Sc2TeSe2 (space group Immm), Sb on Te's site / ML-HSE (remark: further charges may be stable) / transition level ε(0/-) measured from the VBM: 0.48 eV
NASICON-type NaHf2(AsO4)3, Se_As defect / ML-r2SCAN with HSE06 band edges (remark: further charges may be stable) / transition level ε(0/-) measured from the VBM: 3.84 eV
Be1 Cd3 Se4 (space group P-43m, cubic), As_Se defect / ML-r2SCAN+rVV10 with HSE06 band edges (remark: further charges may be stable) / transition level ε(0/-) measured from the VBM: 0.85 eV
Ga4AsP3 (space group P-43m), Ge on P's site / ML-r2SCAN with HSE06 band edges (remark: further charges may be stable) / transition level ε(0/-) measured from the VBM: 0.15 eV